Machine-learning estimates, not calculations

[estimated r2SCAN+rVV10] R-3 ZnTiO3(0001) on Pnma TlAgTe(001): work of separation = 0.88 J/m²
[estimated r2SCAN+rVV10] β′-TaRu (111) on top of hexagonal MoN (101̄1): work of separation = 4.05 J/m²
[estimated r2SCAN+rVV10] antifluorite Ir₂P (100) on top of tetragonal SrCu₂O₂ (100) (remark: this method failed a lab check: work of separation): work of separation = 2.12 J/m²
[estimated r2SCAN+rVV10] I4/m Ti5Te4(110) on R-3m BaTiF6(10-10) (remark: this method failed a lab check: work of separation): work of separation = 0.43 J/m²
[estimated r2SCAN+rVV10] orthorhombic Pd₃S (110) on top of monoclinic Pt₅Se₄ (001): work of separation = 1.99 J/m²
[estimated r2SCAN+rVV10] P-3m1 PtSe2(0001) on Cmcm BaPdS2(110) (remark: this method failed a lab check: work of separation): work of separation = 0.43 J/m²
[estimated r2SCAN+rVV10] Zr (0001) deposited on rutile-structured OsO₂ (101) (remark: this method has passed no lab check, and failed one on pairs that react): work of separation = 5.55 J/m²
[estimated r2SCAN+rVV10] orthorhombic MgB₄ (100) on top of orthorhombic Ag₅SbS₄ (110): work of separation = 0.83 J/m²
[estimated r2SCAN+rVV10] C2/m TiO(20-1) on I4/mmm Ba2ZrO4(001) (remark: this method failed a lab check: work of separation): work of separation = 1.33 J/m²
[estimated r2SCAN+rVV10] MoSi2-type TaNi₂ (001) on top of hcp Os (0001): work of separation = 5.05 J/m²
[estimated r2SCAN+rVV10] Pd (111) deposited on anti-CdI2-structured Ta₂C (0001) (remark: this method has passed no lab check, and failed one on pairs that react): work of separation = 5.62 J/m²
[estimated r2SCAN+rVV10] cubic KZnF₃ (110) on top of tetragonal Bi₂O₂Te (103): work of separation = 0.57 J/m²
[estimated r2SCAN+rVV10] orthorhombic Bi₂SiO₅ (100) on top of orthorhombic Ca₂SiO₄ (010): work of separation = 1.73 J/m²
[estimated r2SCAN+rVV10] β-Mo₂N (100) on top of cubic GaAs (110) (remark: this method failed a lab check: work of separation): work of separation = 1.64 J/m²
[estimated r2SCAN+rVV10] hexagonal ZnO (101̄0) on top of rhombohedral ZnPdF₆ (011̄2): work of separation = 0.79 J/m²
[estimated r2SCAN+rVV10] hexagonal ZrB₂ (112̄0) on top of rhombohedral RbHoS₂ (0001) (remark: this method failed a lab check: work of separation): work of separation = 0.36 J/m²